CrZrNdSi6 (100) (space group P-43m); ML-r2SCAN; workfunction 4.0 eV
Y2SiZn3 (space group R-3m), (21-31) surface; ML-r2SCAN; workfunction 3.3 eV
Al2Ga4Ca (011) (space group Cmcm); ML-r2SCAN; workfunction 3.9 eV
Cu2F3 (112) (space group Imm2); ML-r2SCAN; workfunction 5.8 eV
ZrHfAs (210) (space group Pnma); ML-r2SCAN; workfunction 3.8 eV
Ge3Tc (101) (space group P4/mmm); ML-r2SCAN; workfunction 4.5 eV
La2NiCo (010) (space group Pmn21); ML-r2SCAN; workfunction 2.4 eV
AuPd6Sb (100) (space group Fm-3m); ML-r2SCAN; workfunction 4.8 eV
MnSi (001) (space group Pnma); ML-r2SCAN; workfunction 4.3 eV
CuCo (space group Pm-3m), (110) surface; ML-r2SCAN; workfunction 4.9 eV
Rh2PdIrIn2O12 (11-24) (space group P-31c); ML-r2SCAN; workfunction 6.2 eV
GaFe6As (111) (space group P4/mmm); ML-r2SCAN; workfunction 4.3 eV
PtBi2Na3 (10-13) (space group P3m1); ML-r2SCAN; workfunction 3.1 eV
Sc7Ti (11-22) (space group P-6m2); ML-r2SCAN; workfunction 3.3 eV
EuHAsO4 (111) (space group P2/c); ML-r2SCAN; workfunction 3.9 eV
Ba4TlS5 (110) (space group I4/mmm); ML-r²SCAN+rVV10; workfunction 3.9 eV